These calculated values have been blurred a little, so none is exact

* diamond cubic Si, interstitial N atom and a single Sn atom replacing Si side by side: approximate HSE06 thermodynamic 0/-1 level above the valence band 0.58 eV
* monoclinic HfO2, complex of a single F interstitial and one Sn atom in place of a host Hf atom at nearest-neighbour separation: approximate HSE06 (remark: Sn_Hf–F_i can rearrange into a lower defect) transition level above valence band (0/-1) 1.45 eV
* wurtzite AlN, N vacancy: approximate HSE06 -1/-2 ionization level above the VBM 5.64 eV
* bixbyite Y2O3, Al_Y-Si_Y pair: approximate HSE06 transition level above valence band (+2/+1) 1.1 eV
* 4H-SiC, substitutional N on the C sublattice paired with a vacant C site: approximate HSE06 0/-1 thermodynamic level (from VBM) 1.57 eV
* monoclinic ZrO2, nearest-neighbor pair of a Hf_Zr substitution and Ge replacing a Zr atom: approximate HSE06 transition level for +1/0 relative to the VBM 0.43 eV
* β-Ga2O3 (C2/m), Ca at a site normally held by Ga in the first coordination shell of a single Li atom replacing Ga: approximate HSE06 (remark: the host may rearrange around Ca_Ga–Li_Ga(+1)) location of ε(+1/0) above the valence band edge 0.48 eV
* wurtzite GaN (P63mc), P occupying one N site and C substituting for N side by side: approximate HSE06 ε(+1/0) − E_V 0.68 eV